Estimates for ideal, clean interfaces

[ML-estimated r2SCAN+rVV10] TlF3 (101) (Pnma)/C (110) (Fd-3m): interfacial work of separation = 1.51 J m-2
[ML-estimated r2SCAN+rVV10] Pmmn Cu3Al(100) on P2/c ZnWO4(010) (remark: this method failed a lab check: work of separation): interfacial work of separation = 1.16 J m-2
[ML-estimated r2SCAN+rVV10] Im-3m Li(111) on Fm-3m ScSb(100): interfacial work of separation = 1.3 J m-2
[ML-estimated r2SCAN+rVV10] Fm-3m NaBr(110) on F-43m InSb(110): interfacial work of separation = 0.19 J m-2
[ML-estimated r2SCAN+rVV10] Pt (111)/molybdenum disilicide-structured MoSi2 (001) (remark: this method has passed no lab check, and failed one on pairs that react): interfacial work of separation = 4.86 J m-2
[ML-estimated r2SCAN+rVV10] RbErO2 (10-14) (R-3m)/CdCN2 (01-12) (R-3m): interfacial work of separation = 0.8 J m-2
[ML-estimated r2SCAN+rVV10] ThTe (110) (Pm-3m)/Y2C (10-14) (R-3m): interfacial work of separation = 1.64 J m-2
[ML-estimated r2SCAN+rVV10] R-3m KPrS2(0001) on I-42d AgGaTe2(101): interfacial work of separation = 0.31 J m-2
[ML-estimated r2SCAN+rVV10] Pnma TiB(101) on Im-3m W(111): interfacial work of separation = 4.9 J m-2
[ML-estimated r2SCAN+rVV10] CuInS2 (110) (I-42d)/MgF2 (100) (P4_2/mnm): interfacial work of separation = 0.25 J m-2
[ML-estimated r2SCAN+rVV10] PbSb2O6 (10-12) (P-31m)/HfSe3 (001) (P2_1/m): interfacial work of separation = 0.3 J m-2
[ML-estimated r2SCAN+rVV10] NbN (10-10) (P-6m2)/Bi4Si3O12 (100) (I-43d) (remark: this method failed a lab check: work of separation): interfacial work of separation = 0.91 J m-2